crystal & space group & functional & result \\
\hline
rhombohedral intermetallic BaSrCoGa & R3m, #160 & ML-r²SCAN+rVV10 & ωp 1.99 eV \\
monoclinic calcium iron chromium arsenide (Ca2FeCrAs2) & C2/m, #12 & ML-DFT-r2SCAN & ωp 1.01 eV \\
hexagonal intermetallic La5InSn3 & P6_3/mcm, #193 & ML-DFT-r2SCAN & ωp 1.98 eV \\
tetragonal intermetallic Pd2AgGa2 & P4/mbm, #127 & ML-DFT-r2SCAN & ωp 5.60 eV \\
orthorhombic vanadium chromium silicide (V6CrSi) & Amm2, #38 & ML-DFT-r2SCAN & ωp 3.26 eV \\
monoclinic CaLa2Zn2SiSbP4 & P2/m, #10 & ML-DFT-r2SCAN & ωp 2.49 eV \\
Tb2PtSn3 & Fmmm & ML-DFT-r2SCAN & ωp 3.06 eV \\
tetragonal intermetallic LaY2Cu3 & P4/mmm, #123 & ML-DFT-r2SCAN & ωp 4.70 eV \\
hexagonal intermetallic MgAuIn & P-62m, #189 & ML-DFT-r2SCAN & ωp 6.05 eV \\
hexagonal intermetallic SrPd6Hg4 & P-6m2, #187 & ML-DFT-r2SCAN & ωp 3.85 eV \\
monoclinic TbHf3TiGe2Pt2 & Cm, #8 & ML-DFT-r2SCAN & ωp 2.41 eV \\
orthorhombic nickel tin selenide (NiSnSe3) & Pnma, #62 & ML-r²SCAN+U & ωp 1.29 eV \\
monoclinic niobium ruthenium telluride (NbRuTe2) & P2_1/c, #14 & ML-DFT-r2SCAN & ωp 1.64 eV \\
tetragonal intermetallic Al2CrIr & P4_2/mmc, #131 & ML-DFT-r2SCAN & ωp 3.06 eV \\
monoclinic SrZrCu3Te5Se4 & Pm, #6 & ML-r²SCAN+rVV10 & ωp 2.49 eV \\
orthorhombic intermetallic YFeNi4 & Cmmm, #65 & ML-DFT-r2SCAN & ωp 4.29 eV \\
trigonal scandium bismuth telluride (Sc3BiTe2) & P-3m1, #164 & ML-r²SCAN+rVV10 & ωp 3.80 eV \\
SrNi2Ga9 & P6/mmm & ML-DFT-r2SCAN & plasma energy ħω_p (r2SCAN) 4.62 eV \\
hexagonal calcium silver zirconium silicide (Ca3AgZr3Si2) & P-62m, #189 & ML-DFT-r2SCAN & ωp 1.97 eV \\
rhombohedral Y9Sb18Te4Ru3W2 & R-3m, #166 & ML-r²SCAN+rVV10 & ωp 2.32 eV \\
Zr2VFe5B2 & P4/mbm & ML-DFT-r2SCAN & ωp 2.23 eV \\
Ba2Ti3V5O12 & P4mm & ML-r²SCAN, from the Fermi surface & mean free-carrier plasma frequency ωpl 1.42 eV \\
Na2CaZnBi2 & I4/mmm & ML-r²SCAN+rVV10 & ωp 0.67 eV \\
monoclinic intermetallic Y4FeBi & C2/c, #15 & ML-DFT-r2SCAN & ωp 1.52 eV \\